Rough figures, taken from calculations and perturbed at random

At the approximate HSE06 level, the Mg_Zn-H_i pair in InGaZnO4 (space group P2/m) (an ordered alloy) shows a binding energy (positive if they attract) (between neutral defects) of 0.4 eV.
At the approximate HSE06 level, diffusing K interstitials in the +1 charge state in AlAs (zinc-blende) shows a migration barrier (in all three dimensions) of 0.88 eV.
At the approximate r2SCAN level, B_C–V_C pair in TiC (rock-salt) shows a migration barrier (in all three dimensions) of 2.32 eV.
According to approximate HSE06, the nearest-neighbour pair of substitutional Al on the Ge site and Ga on the Ge sublattice in rutile GeO2 has a binding energy with the Fermi level at the conduction band's bottom of 0 eV.
At the approximate HSE06 level, tungsten in place of one hafnium atom beside sulfur in place of one oxygen atom in monoclinic HfO2 (remark: some electrons of S_O–W_Hf(-3) may be the host's own; some electrons of W_Hf(-3) may be the host's own; a level of S_O–W_Hf may be missing) shows an association energy for S_O(0) + W_Hf(-3) → S_O–W_Hf(-3) of 1.63 eV.
According to approximate HSE06, a complex of substitutional fluorine on the oxygen sublattice and a hafnium atom occupying an aluminum site in sapphire (Al2O3) has a transition level above valence band (0/-1) of 6.53 eV.
At the approximate HSE06 level, the F-on-O substitution and the N_O substitutional defect side by side in hexagonal La2O3 (space group P-3m1) (remark: F_O–N_O(+1) is lower with its parts further apart) shows a +1/0 charge-state transition energy above the VBM of 1.2 eV.
According to approximate HSE06, Al migration by the interstitial mechanism in SrTiO3 (space group I4/mcm) (tetragonal, charge +3) has an activation energy for migration (in all three dimensions) of 0.92 eV.
According to approximate HSE06, the In_Ga-V_As pair in zinc-blende GaAs has a transition level above valence band (+1/-1) of 0.58 eV.
At the approximate HSE06 level, Ca on Ga's site next to Cd on Ga's site in hexagonal GaN shows a binding energy for Ca_Ga(-1) + Cd_Ga(-1) → Ca_Ga–Cd_Ga(-2) of -0.58 eV.
According to approximate HSE06, N substituting for O next to Mg occupying one Sc site in bixbyite Sc2O3 has a transition level above valence band (+1/0) of 1.91 eV.
According to approximate r2SCAN, interstitial iron diffusion in Y2O3 (space group Ia-3) (bixbyite, charge +3, unpaired electrons: 5) has an energy barrier for diffusion (excluding formation) (in all three dimensions) of 1.4 eV.
At the approximate HSE06 level, the N monovacancy immediately neighbouring Be substituting for B in h-BN (space group P63/mmc) shows a defect-pair binding energy for Be_B(-1) + v_N(0) → Be_B–v_N(-1) of 1.33 eV.
At the approximate HSE06 level, one In atom in place of a host Ga atom directly beside one N atom in place of a host O atom in β-Ga2O3 shows a +1/0 charge-state transition energy above the VBM of 1.07 eV.
According to approximate HSE06, a nearest-neighbor pair of Sr in place of one Zr atom and C replacing an O atom in monoclinic ZrO2 has a binding energy of the 0 complex of 1.69 eV.
At the approximate HSE06 level, a complex of F at a site normally held by O and the Ga-on-Hf substitution at nearest-neighbour separation in HfZrO4 (space group Pc) (an ordered alloy) shows a complex binding energy, F_O(+1) + Ga_Hf(-1) → F_O–Ga_Hf(0) of 0.67 eV.